Values estimated by a neural network for real and hypothetical materials (not calculations).

With ML-r2SCAN, we obtain for NbO-type WN a Pugh's ductility index (B/G) of 1.5.
With ML-r2SCAN, we obtain for Ca₃Ga₄SiSeO₃ (R3̄m) a Pugh's ductility index (B/G) of 1.6.
Calculations on ZrRhGa (P6̄2m) with ML-r2SCAN yield a Pugh's ductility index (B/G) of 3.0.
With ML-r²SCAN+rVV10, we obtain for C₂₂H₂₄Ca₂N₁₀O₁₂S₂ (P1̄) a Pugh's ductility index (B/G) of 2.6.
Calculations on YNi₆Ga₆ (Immm) with ML-r2SCAN yield a Pugh's ductility index (B/G) of 2.0.
With ML-r2SCAN, we obtain for Ge₄Ni₃Rh (Pmm2) a Pugh's ductility index (B/G) of 2.4.
Calculations on YSc₃SbTe₃ (C2/c) with ML-r²SCAN+rVV10 yield a Pugh's ductility index (B/G) of 1.9.
With ML-r2SCAN, we obtain for Sc6Zn2Fe3Pt29 (P-1) a Pugh's ductility index (B/G) of 2.6.
Calculations on Pd₂CuAs (Cmcm) with ML-r2SCAN yield a Pugh's ductility index (B/G) of 4.8.
With ML-r2SCAN, we obtain for La₂MgCdSe₅ (Cmc2₁) a Pugh's ductility index (B/G) of 2.0.
Calculations on Ba₂Mg₅Sn₃ (Ibam) with ML-r2SCAN yield a Pugh's ductility index (B/G) of 1.4.
Calculations on Y₂LaNi₆Ir₉ (P6/mmm) with ML-r2SCAN yield a Pugh's ductility index (B/G) of 2.3.
Calculations on Y₂ScRu₃ (Cmmm) with ML-r2SCAN yield a Pugh's ductility index (B/G) of 2.5.
With ML-r2SCAN, we obtain for SrLa4Ni4 (I4/m) a Pugh's ductility index (B/G) of 2.9.
Calculations on Sr₂Co₉Cu₁₆Sb₄Rh₃ (P1̄) with ML-r2SCAN yield a Pugh's ductility index (B/G) of 2.6.
With ML-r2SCAN, we obtain for Au₈Al (I4/mmm) a Pugh's ductility index (B/G) of 7.9.
With ML-r2SCAN, we obtain for CaYAs2 (P-62m) a Pugh's ductility index (B/G) of 1.6.
Calculations on AlCu₆C₃S₆ (C2/m) with ML-r2SCAN yield a Pugh's ductility index (B/G) of 2.7.
Calculations on Sr₅La₂Ga₂Ni₂₀ (Pmmm) with ML-r2SCAN yield a Pugh's ductility index (B/G) of 2.2.
Calculations on TiAlSi (Amm2) with ML-r2SCAN yield a Pugh's ductility index (B/G) of 1.4.
Calculations on ZrIr₂Cu (P4/mmm) with ML-r2SCAN yield a Pugh's ductility index (B/G) of 2.3.
Calculations on LaSrNi₄In₂ (Pmm2) with ML-r2SCAN yield a Pugh's ductility index (B/G) of 2.1.
With ML-r2SCAN, we obtain for V₄GaC₂S (Fmm2) a Pugh's ductility index (B/G) of 1.5.
With ML-r2SCAN, we obtain for YIn₃Ge₂Pt₂₄Rh₂ (I4/mmm) a Pugh's ductility index (B/G) of 3.4.